Formula & Symmetry & Case & Method & Remark & Result \\
\hline
tetragonal Ca2GdGa3Hf2O12 & I4_1/acd & - & ML-DFT (r2SCAN) & - & shear modulus 73 GPa \\
B72H28 glass (density 2.332 g/cm³) & - & - & ML-r2SCAN+rVV10 & a learned potential made the glass & Young's modulus 343 GPa \\
amorphous Ta37Ni33Al30 oxynitride with 50% N & - & - & ML-r2SCAN with HSE06's shift & a learned potential made the glass; this method failed a lab check & predicted Tauc gap 3.26 eV \\
tetragonal Na3SbS4 & I-42m & Na vacancy diffusion, ion charge: 1, path: the easiest & ML-r2SCAN on a learned potential's paths & - & migration barrier 0.27 eV \\
trigonal InAlVF6 & P312 & - & ML-r2SCAN+U & - & hole mass 29.1 m_e \\
Ge14Si6Sb20S60 glass (at.%) & - & - & ML-r2SCAN+D3 & a learned potential made the glass & formation energy -0.30 eV/atom \\
orthorhombic Y3AlO6 & Cmc2_1 & Cl on the O site, at the chemical potential limit most favorable to the defect & ML-r2SCAN with HSE06 band edges & further charges may be stable & formation energy with Fermi level in mid gap 1.02 eV \\
PdBi2 on c-BN(110) & - & - & ML-r2SCAN with HSE06 band edges & this method failed a lab check & electron barrier 2.17 eV \\
ZnHf6Sb4 & Cmcm & - & ML-DFT (r2SCAN) & - & plasma frequency 2.51 eV \\
tetragonal ZnGeAs2 & I-42d & Tm on the Zn site & ML-hybrid DFT (HSE06) & further charges may be stable; 4f levels left out & transition level above valence band (+1/0) 1.04 eV \\
C2/m NbAs2(10-1) on Fm-3m LiF(100) & - & - & ML-r2SCAN+rVV10 & this method failed a lab check & work of separation 0.28 J/m² \\
monoclinic ordered ZnSi0.75Ge2.25As2 & C2 & neutral missing Zn atom, under zinc-rich conditions & ML-DFT (r2SCAN) & - & formation energy 1.82 eV \\
tetragonal ordered Sr4BeGe0.5Si2.5La2O14 & P-4 & - & ML-DFT (r2SCAN) & - & static dielectric constant 15.0 \\
glassy Co88Fe4Hf2B6 (at.%) & - & - & ML-DFT (r2SCAN) & a learned potential made the glass; the modulus is about 15% above a fully relaxed glass's & Young's modulus 157 GPa \\
orthorhombic Ba2Zn2Po2GeO9 & Immm & - & ML-hybrid DFT (HSE06) & - & predicted band gap 1.07 eV \\
orthorhombic ClF3 & Cmc2_1 & - & ML-r2SCAN+rVV10 & - & hole mass 4.8 m_e \\
Ag2Si2O5 & Pbcn & - & ML-r2SCAN+rVV10 & - & mean lattice thermal conductivity with one isotope of each element at 300 K by the Boltzmann equation in r2SCAN 1.50 W/(m K) \\
SrEuNi2Hg6 & C2221 & - & ML-DFT (r2SCAN) & - & shear modulus 19.5 GPa \\
monoclinic Na2Li2CeTe4 & C2/m & - & ML-hybrid DFT (HSE06) & - & predicted band gap 1.22 eV \\
(001) monoclinic K5Si2F13 surface & C2/m & - & ML-DFT (r2SCAN) & - & surface energy 0.24 J/m² \\
hexagonal Ti5Mn3O12F & P6_3/m & - & ML-hybrid DFT (HSE06) & - & electronic permittivity 4.91 \\
rhombohedral Ba3(AsO4)2 & R-3m & Mo on the As site & ML-hybrid DFT (HSE06) & further charges may be stable & transition level above valence band (+1/0) 4.56 eV \\
hexagonal Se5Sn3 & P6_3/mcm & - & ML-DFT (r2SCAN) & - & formation energy -0.39 eV per atom \\
(101) tetragonal MoMgGa2 surface & I4/mmm & - & ML-DFT (r2SCAN) & - & work function 3.87 eV \\